# Predictions of a model fitted to DFT for possibly hypothetical materials

NdNb8Al2Ge6B2 (Cmcm) by ML-r2SCAN meta-GGA → plasmonic figure of merit −ε′/ε″ at 633 nm 0.00
ordered Ba$_{0.5}$Sr$_{0.5}$Ca$_{2}$Mg (P$\bar{3}$1m, trigonal) by ML-r2SCAN meta-GGA → plasmonic figure of merit −ε′/ε″ at 633 nm 1.57
Bi$_{4}$SnTl$_{10}$Ba (C2/m, monoclinic) by ML-r2SCAN+rVV10 → plasmonic figure of merit −ε′/ε″ at 633 nm 0.48
Na8Ca2HfBiPd8 (P4mm) by ML-r2SCAN meta-GGA → plasmonic figure of merit −ε′/ε″ at 633 nm 0.56
FeMn7 (Fm-3m) by ML-r2SCAN meta-GGA → plasmonic figure of merit −ε′/ε″ at 633 nm 0.03
Cu7Cd2Ga (P3m1) by ML-r2SCAN meta-GGA → plasmonic figure of merit −ε′/ε″ at 633 nm 1.89
Sc2Co8Ge5Au (I4/mmm) by ML-r2SCAN meta-GGA → plasmonic figure of merit −ε′/ε″ at 633 nm 0.04
Ba$_{3}$PtMg$_{4}$ (P4/mmm, tetragonal) by ML-r2SCAN meta-GGA → plasmonic figure of merit −ε′/ε″ at 633 nm 0.41